crystal, symmetry, method, resistivity times mean free path [×10⁻¹⁶ Ω m²]
intermetallic LaRuSn₂, Cmcm, ML-r2SCAN, 21
intermetallic La₃Ag₁₂Sn₃Ru, P2₁2₁2₁, ML-r2SCAN, 34
intermetallic TiZrIr, Cm, ML-r2SCAN, 17
Sr2LaFeO, P4/mmm, ML-r²SCAN+rVV10, 39
intermetallic LaPt₄In₆, P-6m2, ML-r2SCAN, 17
Heusler Ni₂MnIn, -, ML-r2SCAN, 8
barium magnesium silver sulfide Ba₂MgAgS₄, P2/m, ML-r²SCAN+rVV10, 47
intermetallic Os₂Sc₂In, P-3m1, ML-r2SCAN, 16